Estimates, from a fitted model

# ML-estimated band gap [eV]; ML-estimated mean atomic volume [Å³/atom]
ErNdS<sub>3</sub>: 2.3 23
MgCr<sub>1.9</sub>Y<sub>0.1</sub>O<sub>4</sub>: 3.1 10.4
Cs2Zn0.85Cd0.15Sn3S8 (space group P21/c): 2.7 29
Zn<sub>0.96</sub>Mn<sub>0.04</sub>O: 3.3 12.1
In<sub>0.95</sub>Ga<sub>0.05</sub>As<sub>0.69</sub>Sb<sub>0.31</sub>: 0.24 29
KTlSnSe4: 1.7 31
ZnSiNiSe<sub>4</sub>: 1.3 22
Li<sub>6</sub>NiO<sub>4</sub>: 3.5 8.8
SrCu(BrO<sub>3</sub>)<sub>4</sub>: 2.8 15.5
AgNbCe₂Se₃S₄: 1.2 23
YKO<sub>2</sub>: 6.1 15.9
Cd0.03Ga0.98S0.02As0.97: 1.4 23
Tl<sub>2</sub>SnWSe<sub>3</sub>S<sub>2</sub>: 1.4 27
Na2In2CuS5: 2.0 22
Na2Ga2SiS6: 3.6 23
Rb5Sm3SiS9: 3.1 29